Estimates, from a fitted model

Columns: ML-estimated thermal conductivity λ [W/(cm K)]; ML-estimated Debye temperature θ_D [K]; ML-estimated highest phonon frequency ω_max [cm⁻¹]; ML-estimated modulus of rigidity [GPa]
Tm$_2$BaBi$_4$O$_{10}$ 0.0089, 272, 670, 38.3
K6F4O 0.0165, 309, 310, 15.6
BeAs$_2$ 0.220, 417, 540, 49.1
Ti$_3$Si$_2$Cl$_{20}$ 0.0103, 163, 620, 4.82
Ge$_3$B$_2$N$_6$ 0.252, 659, 1300, 95
GaClO 0.064, 280, 770, 21.2
Ba$_4$Hf$_3$S$_{10}$ 0.0102, 272, 400, 35.9
Tm$_2$Sn$_3$S$_6$ 0.0091, 239, 300, 26.0
ErSr4B3O10 0.0156, 409, 1300, 41.0
CuAl$_{1.8}$Ga$_{0.2}$Si$_2$O$_8$ 0.0427, 561, 1100, 50
Ag$_2$CdSnS$_4$ (I-4) 0.0103, 202, 340, 15.1
RbErTe$_2$ (R-3m) 0.0161, 175, 150, 18.5
Gd$_5$P$_{0.3}$Sb$_{2.7}$ 0.0206, 210, 200, 34.3
K7LiSi2O8 0.0111, 351, 960, 18.4
In$_5$GeSe$_5$ (C2/m) 0.0125, 195, 240, 18.2
K$_{0.05}$Ti$_{0.95}$VP 0.153, 551, 460, 101